* EuBaRb2Sb2 [No. 115]: ML-r2SCAN+rVV10 me* 0.48 mₑ
* amorphous SiO2/HfO2 with an oxide layer of 75% Pa and 25% Be: ML-r²SCAN (remark: a learned potential made the glass; this method failed a lab check; the HfO2 is largely crystalline) ΔVT -0.141 V